A fitted model's guesses for real and hypothetical materials (not calculations).

According to ML-DFT-r2SCAN, InNb6Te8 (P-6) has a predicted energy band gap of 0.00 eV.
At the ML-DFT-r2SCAN level, RbAg2F4 (P2_1/m) shows a predicted energy band gap of 0.00 eV.
At the ML-r2SCAN with HSE06 band edges level, a nickel substitutional on calcium in walstromite (BaCa2Si3O9) (defect formation energy minimized over growth conditions) (remark: further charges may be stable) shows a defect formation energy at mid-gap of 0.91 eV.
According to ML-r2SCAN+rVV10, BaTi2GaN (P2/c) has a free-carrier plasma frequency of 2.05 eV.
According to ML-r2SCAN+rVV10 with HSE06 band edges, an antimony substitutional on selenium in Sr2Ge2Se5 (P2_1/c) (remark: further charges may be stable) has a transition level ε(0/1-) measured from the VBM of 1.19 eV.
At the ML-DFT-r2SCAN level, a film of Be5Au on CdZnTe2(001) shows an interface energy per unit area of 0.91 J/m^2.
According to ML-r2SCAN and r2SCAN+rVV10, MgCd3Hg4Te6Se2 (P-1) has an ε(0) of 15.5.
According to ML-r2SCAN+rVV10, LiBi3O5 (Cmc21) has a modulus of rigidity (G) of 28.0 GPa.
According to ML-DFT-r2SCAN, a neutral Si vacancy in Zn2SiO4 (Pnma) (Si-rich) has a formation energy E_f of 13.76 eV.
At the ML-r2SCAN+rVV10 level, Li2ZnSnTeS3 (Cm) (remark: without LO-TO splitting) shows a maximum zone-center phonon frequency (no LO-TO splitting) of 389 cm⁻¹.
At the ML-DFT-r2SCAN level, CaSO3 (P-3) shows a predicted energy band gap of 5.05 eV.
According to ML-DFT-r2SCAN, Rh and La on each other's sites in Ba5La2ZrGe3Rh5 (P63/mmc) (charge: 0) has a defect formation energy E_form of a closely spaced antisite pair of 3.23 eV.
At the ML-DFT-r2SCAN level, NiIn on amorphous Al2O3 (remark: a learned potential made the glass) shows an unrelaxed work of adhesion of 0.42 J/m^2.
At the ML-r2SCAN+rVV10 level, La5AgSb4Rh (Pmmm) shows a predicted energy band gap of 0.00 eV.
According to an ML model of a learned potential, amorphous Al57Sb43 oxynitride with 20% N has a density of 4.23 g/cm^3.
At the ML-r2SCAN+rVV10 with HSE06 band edges level, P4/nmm ThOSe(001) on P21/c LaTaO4(001), fit 2 shows a valence band lineup (ThOSe measured from LaTaO4) of 1.30 eV.